Predictions of a model fitted to DFT (not calculations)

BaAuGaSe₃ (P4/mcc) was studied in ML-r2SCAN (remark: without LO-TO splitting), where its highest zone-center phonon equals 263 cm-1.
Within ML-r2SCAN+rVV10 with HSE06 band edges, cubic CsAu(110)/orthorhombic Sb₂S₃(101), lattice match 2 is found to have a valence offset (film less substrate) of 1.0 eV.
TiN(001) on Ta2O5(100) (B-type pentoxide structure) was studied in ML-r2SCAN+rVV10 (remark: this method failed a lab check), where its work of separation equals 1.1 J/m².
Within ML-r2SCAN, an Y₃AlH(221) slab (Pm3̄m) is found to have a surface energy of 1.2 J/m2.
Within ML-r2SCAN, ordered Ga₀.₇₅In₀.₂₅P (P1̄) (at 300 K) is found to have an isotopically pure lattice thermal conductivity of 40 W/(m K).
Within ML-r2SCAN, a HfMnZnSi(101) slab (I4̄m2) is found to have a surface energy of 1.6 J/m2.
Within ML-HSE06, C₄H₁₀N₂O₂ (P3̄1m) is found to have an estimated band gap of 6.4 eV.
Within ML-r2SCAN, a Hf₆FeAl₂(0001) slab (P6̄2m) is found to have a work function of 3.4 eV.
La₃Bi₂Te (P3̄m1) was studied in ML-r2SCAN, from the Fermi surface, where its mean plasma frequency equals 3.0 eV.
Within ML-r2SCAN, quasi-harmonic to first order, Mg₂GeO₄ (magnesium orthogermanate) (Pnma) is found to have a mean linear thermal expansion at 300 K by r2SCAN of 10 10⁻⁶/K.
Within ML-r2SCAN, LiSiBS4 (I-4) is found to have a mean lattice thermal conductivity with one isotope of each element at 300 K by the Boltzmann equation in r2SCAN of 12 W/(m K).
the Pd(100)/1L-ZrS₃ contact was studied in ML-r2SCAN+rVV10, where its unrelaxed work of separation equals 2.3 J/m².
Within ML-HSE06, Zr2SiW3O15 (Pccn) is found to have an estimated band gap of 5.0 eV.
Within ML-r2SCAN+rVV10, P-3m1 CaCd2P2(0001) on P-3m1 CaZn2As2(0001) (remark: this method failed a lab check) is found to have a work of separation of 1.0 J/m².
chalcopyrite CuInTe₂(001) deposited on rhombohedral KLaS₂(101̄4) was studied in ML-r2SCAN+rVV10 (remark: this method failed a lab check), where its work of separation equals 0.3 J/m².
NaSH (sodium bisulfide) (P2₁/m) was studied in ML-r2SCAN+rVV10, where its hole mass equals 1.4 m_e.